{"compound": "Zr52Nb41B7 metallic glass (at.%)", "method": "ML-r2SCAN", "remark": "a learned potential made the glass", "mass per unit volume [g cm⁻³]": 7.11}
{"compound": "a-(HfO2)0.759(MgO)0.123(SiO2)0.092(Al2O3)0.026", "method": "ML-r2SCAN+rVV10", "remark": "a learned potential made the glass", "mass per unit volume [g cm⁻³]": 8.10}
{"compound": "a-(SiO2)0.773(In2O3)0.153(Ga2O3)0.074", "method": "ML-r2SCAN+rVV10", "remark": "a learned potential made the glass", "mass per unit volume [g cm⁻³]": 3.58}
{"compound": "a-Si8Se51S41 (at.%)", "method": "ML-r2SCAN+rVV10", "remark": "a learned potential made the glass", "mass per unit volume [g cm⁻³]": 3.12}
{"compound": "a-La0.31Si0.3Al0.2Mg0.19O1.38N0.12", "method": "ML-r2SCAN+rVV10", "remark": "a learned potential made the glass", "mass per unit volume [g cm⁻³]": 4.22}
{"compound": "a-Ge34Te12Se54 (at.%)", "method": "ML-r2SCAN+rVV10", "remark": "a learned potential made the glass", "mass per unit volume [g cm⁻³]": 4.45}
{"compound": "a-Sn18Mg11As48Se23 (at.%)", "method": "ML-r2SCAN+rVV10", "remark": "a learned potential made the glass", "mass per unit volume [g cm⁻³]": 4.99}
{"compound": "a-(TeO2)0.727(Bi2O3)0.07(HfO2)0.139(SiO2)0.064", "method": "ML-r2SCAN+rVV10", "remark": "a learned potential made the glass", "mass per unit volume [g cm⁻³]": 6.13}